crystal, space group, theory, bulk resistivity at room temperature [uOhm cm]
ThFe₂Ge₂, I4/mmm, ML-r2SCAN, 37.1
La₄Dy₂Al₂AsSe₃, P3m1, ML-r2SCAN, 60
GaTe₃, P2₁/m, ML-r2SCAN, 65
Ti₂Li₂S, C2/m, ML-r2SCAN, 75
Hf₅Mn₂Al₃CoIr₃, R3m, ML-r2SCAN, 66
Nb6Mo3Fe, P21/m, ML-r2SCAN, 31.8
Lu₃InN₂, P6₃/mmc, ML-r2SCAN, 22.1
Ca4Au3Zn, Pmm2, ML-PBEsol with spin–orbit coupling, 22.2
SrNiGe, Pnma, ML-r2SCAN, 71
Hf₅SeSb₃, P6₃/mcm, ML-PBEsol with spin–orbit coupling, 88
Sb₄RhH₄, P3̄1m, ML-r2SCAN, 47
Zr3V2Sn2Ge2Rh3, Imma, ML-PBEsol, 141
CuPd5Au2, Pmmn, ML-r2SCAN, 8.6
YFeIr₃B, P6/mmm, ML-PBEsol, 81
Fe₂ZnAl₃, P4₂/mmc, ML-r2SCAN, 32.3
YSc₃Sn₃IrRu₂, P4/mmm, ML-PBEsol with spin–orbit coupling, 31.0